# Machine-learning estimates (not first-principles results)

We ran ML-r2SCAN+rVV10 with HSE06 band edges on P-3m1 Er2O2Se(01-11) on P42/mnm SnO2(101) (remark: 4f levels left out) and found that its valence band lineup (Er2O2Se measured from SnO2) is 2.50 eV.
When the cubic KBr(100)/cubic BAs(100) interface is calculated with ML-r2SCAN+rVV10 with HSE06 band edges, the valence band lineup (KBr measured from BAs) is -1.70 eV.
When the SiO2(001) (P4_32_12)/monoclinic TaON(100) interface is calculated with ML-r2SCAN+rVV10 with HSE06 band edges, the valence band lineup (SiO2 measured from TaON) is -1.79 eV.
We ran ML-r2SCAN+rVV10 with HSE06 band edges on the hexagonal CdSe(0001)B/trigonal SrZn2As2(0001) interface, lattice match 2 and found that its valence band lineup (CdSe measured from SrZn2As2) is -1.01 eV.
We ran ML-r2SCAN+rVV10 with HSE06 band edges on the tetragonal Bi2O2Se(112)/cubic KCl(100) interface and found that its valence band lineup (Bi2O2Se measured from KCl) is 2.36 eV.
We ran ML-r2SCAN+rVV10 with HSE06 band edges on the PbFCl-type CaHBr(001)/orthorhombic Na2PtO2(010) interface and found that its valence band lineup (CaHBr measured from Na2PtO2) is -2.72 eV.
When Pnnm FeSe2(101) on Pca21 HfO2(110) is calculated with ML-r2SCAN+rVV10 with HSE06 band edges, the valence band lineup (FeSe2 measured from HfO2) is 2.29 eV.
When the cubic BaF2(110)/monoclinic Ga2O3(100) interface is calculated with ML-r2SCAN+rVV10 with HSE06 band edges, the valence band lineup (BaF2 measured from Ga2O3) is -1.91 eV.
When the rhombohedral RbSmO2(0001)/cubic Xe(100) interface is calculated with ML-r2SCAN+rVV10 with HSE06 band edges (remark: 4f levels left out), the valence band lineup (RbSmO2 measured from Xe) is 5.36 eV.
When the cubic KNiF3(100)/hexagonal MoSe2(0001) interface, lattice match 2 is calculated with ML-r2SCAN+rVV10 with HSE06 band edges, the valence band lineup (KNiF3 measured from MoSe2) is -2.26 eV.
When the rhombohedral MoS2(0001)/monoclinic Ga2O3(100) interface is calculated with ML-r2SCAN+rVV10 with HSE06 band edges, the valence band lineup (MoS2 measured from Ga2O3) is 2.35 eV.
We ran ML-r2SCAN+rVV10 with HSE06 band edges on the orthorhombic YAlO3(001)/TiO2(110) (P4_2/mnm) interface and found that its valence band lineup (YAlO3 measured from TiO2) is -0.65 eV.
We ran ML-r2SCAN+rVV10 with HSE06 band edges on C2/m CuNbO3(110) on P4/nmm LaSF(001) and found that its valence band lineup (CuNbO3 measured from LaSF) is 0.53 eV.
When the cubic Ge(100)/rock-salt NaI(100) interface is calculated with ML-r2SCAN+rVV10 with HSE06 band edges, the valence band lineup (Ge measured from NaI) is 2.42 eV.
We ran ML-r2SCAN+rVV10 with HSE06 band edges on the orthorhombic Sn2S3(101)/fluorite CaF2(110) interface and found that its valence band lineup (Sn2S3 measured from CaF2) is 4.36 eV.
We ran ML-r2SCAN+rVV10 with HSE06 band edges on the monoclinic MgMoO4(110)/trigonal Mg4Ta2O9(0001) interface and found that its valence band lineup (MgMoO4 measured from Mg4Ta2O9) is -0.74 eV.
When the tetragonal AlInAs2(100) [zincblende (110)]/cubic GaAs(110) interface, lattice match 3 is calculated with ML-r2SCAN+rVV10 with HSE06 band edges, the valence band lineup (AlInAs2 measured from GaAs) is -0.24 eV.
When the rhombohedral CaSnF6(01-12)/trigonal ZrS2(0001) interface is calculated with ML-r2SCAN+rVV10 with HSE06 band edges, the valence band lineup (CaSnF6 measured from ZrS2) is -4.59 eV.
We ran ML-r2SCAN+rVV10 with HSE06 band edges on the rhombohedral RbErS2(10-11)/cubic SrO(100) interface (remark: 4f levels left out) and found that its valence band lineup (RbErS2 measured from SrO) is -0.62 eV.
We ran ML-r2SCAN+rVV10 with HSE06 band edges on the rhombohedral NaHF2(01-12)/pyrochlore Ca2Ta2O7(110) interface and found that its valence band lineup (NaHF2 measured from Ca2Ta2O7) is -4.55 eV.
We ran ML-r2SCAN+rVV10 with HSE06 band edges on Fddd Sc2Se3(001) on F-43m GaP(110) and found that its valence band lineup (Sc2Se3 measured from GaP) is -0.14 eV.
When Pbcm PbO(100) on I4mm BaSrTi2O6(110) [perovskite (100)] is calculated with ML-r2SCAN+rVV10 with HSE06 band edges, the valence band lineup (PbO measured from BaSrTi2O6) is 1.05 eV.
We ran ML-r2SCAN+rVV10 with HSE06 band edges on Fm-3m BaO(100) on P21/c Ca3WO6(001) and found that its valence band lineup (BaO measured from Ca3WO6) is 1.23 eV.
When the orthorhombic BiF3(010)/trigonal MgO2H2(0001) interface, lattice match 2 is calculated with ML-r2SCAN+rVV10 with HSE06 band edges, the valence band lineup (BiF3 measured from MgO2H2) is -2.69 eV.